Estimated by a model fitted to DFT

According to ML-HSE06, C on Zr's site next to Cd on Zr's site in monoclinic ZrO2 [P21/c] has an E_bind (EF at the CBM, positive means attraction) of -0.8 eV.
At the ML-HSE06 level, Ca on Ga's site next to Si on N's site in wurtzite GaN [P63mc] shows an E_bind ((Ca_Ga–Si_N)^•• from Ca_Ga^× + Si_N^••, positive means attraction) of 2.58 eV.
At the surrogate HSE06 level, Mg on Zr's site next to interstitial O in HfZrO4 [Pc] (an ordered alloy) shows an E_bind (Fermi level at the host's own trapped hole's level, positive means attraction) of 0.51 eV.
At the ML-estimated HSE06 level, Y on La's site next to interstitial Cu in hexagonal La2O3 [P-3m1] shows an E_bind (neutral pair from neutral constituents, positive means attraction) of 0.23 eV.